| compound | space group | theory | remark | result |
|---|---|---|---|---|
| In0.875Ga0.125As/In0.1875Ga0.8125As0.6875P0.3125 heterostructure, strained to In0.3125Ga0.6875As (001) | - | ML-HSE06 + SOC | this method failed a lab check | barrier height for electrons going from In0.875Ga0.125As to In0.1875Ga0.8125As0.6875P0.3125 0.47 eV |
| CuZn(110) on MgF2(101) | - | ML-r2SCAN+rVV10 with HSE06 band edges | - | n-type SBH 3.25 eV |
| MoBe31C16 | I-43m | ML-r²SCAN | - | G-modulus 227 GPa |
| TiNi/Si(001) Schottky contact, with interfacial N | - | ML-r2SCAN with HSE06 band edges | this method failed a lab check | n-type SBH 0.37 eV |